| formula | method | remark | electron barrier from the first layer into the second layer [eV] |
|---|---|---|---|
| KTaO3/LaSc0.5Al0.5O3 interface on a (001) BaTiO3 substrate | an ML model of a dielectric-dependent hybrid + SOC | this method failed a lab check | 2.62 |
| BaSnO3/NaTaO3 interface on a (001) PrScO3 substrate | an ML model of a dielectric-dependent hybrid + SOC | this method failed a lab check | 0.85 |